{"compound": "C7H5NO5Pb", "space_group": "P21/c", "system": "H and C on each other's sites, charge: 0", "method": "ML-r²SCAN", "energy to exchange two nearby atoms [eV]": 1.2}
{"compound": "Zr3GeO8", "space_group": "P-43m, cubic", "system": "one germanium and one zirconium atom with their lattice sites swapped, charge: 0", "method": "ML-r²SCAN", "energy to exchange two nearby atoms [eV]": 2.2}
{"compound": "YAl3Sb4", "space_group": "P-43m", "system": "Al and Y on each other's sites, charge: 0", "method": "ML-r2SCAN+rVV10", "energy to exchange two nearby atoms [eV]": 0.4}
{"compound": "Zr8Sn4CN3", "space_group": "P-3m1, trigonal", "system": "one zirconium and one nitrogen atom with their lattice sites swapped, charge: 0", "method": "ML-r²SCAN", "energy to exchange two nearby atoms [eV]": 7.0}
{"compound": "Ba4Mg3Au", "space_group": "P4/mmm, tetragonal", "system": "one magnesium and one barium atom with their lattice sites swapped, charge: 0", "method": "ML-r²SCAN", "energy to exchange two nearby atoms [eV]": 0.9}
{"compound": "Mn3AlC", "space_group": "R-3m", "system": "Al and Mn on each other's sites, charge: 0", "method": "ML-r²SCAN", "energy to exchange two nearby atoms [eV]": 1.3}
{"compound": "Pb3GeS4", "space_group": "Pmn21, orthorhombic", "system": "one lead and one sulfur atom with their lattice sites swapped, charge: 0", "method": "ML-r2SCAN+rVV10", "energy to exchange two nearby atoms [eV]": 3.2}
{"compound": "strontium metaantimonate", "space_group": "P-31m, trigonal", "system": "one antimony and one strontium atom with their lattice sites swapped, charge: 0", "method": "ML-r²SCAN", "energy to exchange two nearby atoms [eV]": 7.8}
{"compound": "AuGe3", "space_group": "P42/mnm, tetragonal", "system": "one germanium and one gold atom with their lattice sites swapped, charge: 0", "method": "ML-r²SCAN", "energy to exchange two nearby atoms [eV]": 0.7}
{"compound": "copper aluminum disulfide", "space_group": "P-42m, tetragonal", "system": "one aluminum and one sulfur atom with their lattice sites swapped, charge: 0", "method": "ML-r2SCAN+rVV10", "energy to exchange two nearby atoms [eV]": 7.9}
{"compound": "ScFe4Sb12", "space_group": "Im-3, cubic", "system": "one antimony and one iron atom with their lattice sites swapped, charge: 0", "method": "ML-r²SCAN", "energy to exchange two nearby atoms [eV]": 3.4}
{"compound": "Ta2NiZn3", "space_group": "P63/mmc, hexagonal", "system": "one zinc and one tantalum atom with their lattice sites swapped, charge: 0", "method": "ML-r²SCAN", "energy to exchange two nearby atoms [eV]": 1.5}
{"compound": "Mg2NF", "space_group": "R-3m, rhombohedral", "system": "one fluorine and one nitrogen atom with their lattice sites swapped, charge: 0", "method": "ML-r²SCAN", "energy to exchange two nearby atoms [eV]": 2.2}
{"compound": "molybdenum dibromide dioxide", "space_group": "Cc, monoclinic", "system": "one molybdenum and one bromine atom with their lattice sites swapped, charge: 0", "method": "ML-r²SCAN", "energy to exchange two nearby atoms [eV]": 6.1}
{"compound": "Ti4ON4", "space_group": "Cm, monoclinic", "system": "one titanium and one nitrogen atom with their lattice sites swapped, charge: 0", "method": "ML-r²SCAN", "energy to exchange two nearby atoms [eV]": 8.1}
{"compound": "barium gallate", "space_group": "Pnma, orthorhombic", "system": "one barium and one gallium atom with their lattice sites swapped, charge: 0", "method": "ML-r²SCAN", "energy to exchange two nearby atoms [eV]": 5.0}
{"compound": "MgO2", "space_group": "I4/mcm", "system": "Mg and O on each other's sites, charge: 0", "method": "ML-r²SCAN", "energy to exchange two nearby atoms [eV]": 7.8}
{"compound": "CuAsSe", "space_group": "Pnma, orthorhombic", "system": "one arsenic and one copper atom with their lattice sites swapped, charge: 0", "method": "ML-r²SCAN", "energy to exchange two nearby atoms [eV]": 1.6}
{"compound": "La2Sn", "space_group": "I4/mcm, tetragonal", "system": "one lanthanum and one tin atom with their lattice sites swapped, charge: 0", "method": "ML-r²SCAN", "energy to exchange two nearby atoms [eV]": 2.3}
{"compound": "ZnZr4(PO4)6", "space_group": "R-3, rhombohedral", "system": "one zinc and one zirconium atom with their lattice sites swapped, charge: 0", "method": "ML-r²SCAN", "energy to exchange two nearby atoms [eV]": 1.7}
{"compound": "Na9Li3P4S16", "space_group": "Pmn21, orthorhombic", "system": "one phosphorus and one sulfur atom with their lattice sites swapped, charge: 0", "method": "ML-r²SCAN", "energy to exchange two nearby atoms [eV]": 3.4}
{"compound": "ScAg2As2", "space_group": "P4/mmm", "system": "As and Ag on each other's sites, charge: 0", "method": "ML-r²SCAN", "energy to exchange two nearby atoms [eV]": 1.2}
{"compound": "MnPt8Zn2", "space_group": "C2/m, monoclinic", "system": "one platinum and one zinc atom with their lattice sites swapped, charge: 0", "method": "ML-r²SCAN", "energy to exchange two nearby atoms [eV]": 0.2}
{"compound": "Hf2ZrU2Ta4N3", "space_group": "I4/m, tetragonal", "system": "one hafnium and one zirconium atom with their lattice sites swapped, charge: 0", "method": "ML-r²SCAN", "energy to exchange two nearby atoms [eV]": -0.1}
{"compound": "In17Ge4As14P3", "space_group": "R32, rhombohedral", "system": "one phosphorus and one arsenic atom with their lattice sites swapped, charge: 0", "method": "ML-r²SCAN", "energy to exchange two nearby atoms [eV]": -0.1}
{"compound": "Ta3NbGa3W2C3", "space_group": "P-1, triclinic", "system": "one carbon and one niobium atom with their lattice sites swapped, charge: 0", "method": "ML-r²SCAN", "energy to exchange two nearby atoms [eV]": 8.1}
{"compound": "Ba(BF4)F", "space_group": "Pmn21, orthorhombic", "system": "one barium and one boron atom with their lattice sites swapped, charge: 0", "method": "ML-r2SCAN+rVV10", "energy to exchange two nearby atoms [eV]": 5.1}
{"compound": "La4SiZn", "space_group": "F-43m", "system": "La and Si on each other's sites, charge: 0", "method": "ML-r²SCAN", "energy to exchange two nearby atoms [eV]": 2.0}
{"compound": "Na3OF", "space_group": "Pnma", "system": "Na and O on each other's sites, charge: 0", "method": "ML-r2SCAN+rVV10", "energy to exchange two nearby atoms [eV]": 6.1}
{"compound": "Ca2Th7O16", "space_group": "R-3, rhombohedral", "system": "one calcium and one thorium atom with their lattice sites swapped, charge: 0", "method": "ML-r²SCAN", "energy to exchange two nearby atoms [eV]": 0.8}
{"compound": "MgZnNi3F10", "space_group": "P-42m, tetragonal", "system": "one nickel and one zinc atom with their lattice sites swapped, charge: 0", "method": "ML-r2SCAN+U", "energy to exchange two nearby atoms [eV]": 0.2}
{"compound": "RaAg4Sb2", "space_group": "R-3m, rhombohedral", "system": "one silver and one antimony atom with their lattice sites swapped, charge: 0", "method": "ML-r²SCAN", "energy to exchange two nearby atoms [eV]": 1.5}